tetragonal ZnAl2GeN4 in No. 121 by ML-r2SCAN+rVV10 => isotropic average of the lattice thermal conductivity tensor at 300 K without isotopic disorder (phonon Boltzmann equation, r2SCAN meta-GGA) 88 W/(m K)
tetragonal Ca2RhZn4Al3 in No. 115 by ML-r2SCAN => predicted band gap 0.0 eV
NaSbO3/KTa0.75Sb0.25O3, coherently strained to (001)-oriented LaInO3 by an ML model of a dielectric-dependent hybrid + spin-orbit coupling (remark: this method failed a lab check) => VBO (NaSbO3 relative to KTa0.75Sb0.25O3) -0.1 eV
orthorhombic RbCdBrO2 in No. 62, (100)-oriented surface by ML-RPBE => *OH adsorption energy ΔE from RPBE 1.4 eV
a-La0.41Ta0.2C0.39 by ML-r2SCAN (remark: a learned potential made the glass) => zero-frequency dielectric constant 20
FeAs2 (010)/Ge3N4 (10-10) interface by ML-r2SCAN+rVV10 with HSE06 band edges => VBO (FeAs2 relative to Ge3N4) 0.8 eV
tetragonal Cu3GaTe4 in No. 121, (001)-oriented surface by ML-r2SCAN+rVV10 => WF 5.4 eV
melt-quenched amorphous Si0.5Bi0.5O1.75 by ML-r2SCAN (remark: a learned potential made the glass) => zero-frequency dielectric constant 14
rhombohedral Li5CdAsTe2 in No. 146, (02-21)-oriented surface by ML-r2SCAN+rVV10 => surface formation energy 0.5 J/m^2
orthorhombic C4H3BTe2N2 in No. 19 by ML-r2SCAN+rVV10 => effective mass (holes) 1.2 mₑ
NbAl on top of Al2O3 by ML-r2SCAN (remark: a learned potential made the glass) => unrelaxed work of separation 1.7 J/m^2
melt-quenched amorphous SiAlYTiOxNy (Si:Al:Y:Ti = 59:29:7:5, O:N = 84:16) by ML-r2SCAN (remark: a learned potential made the glass) => predicted band gap including tail states 2.8 eV